Output of a DFT surrogate for possibly hypothetical materials (not calculations)

crystalline WPtN$_2$ on a zirconia substrate, with 4.5 interfacial O atoms per nm² | ML-DFT-r2SCAN (remark: a learned potential made the glass; this method failed a lab check) | effective work function: 4.9 eV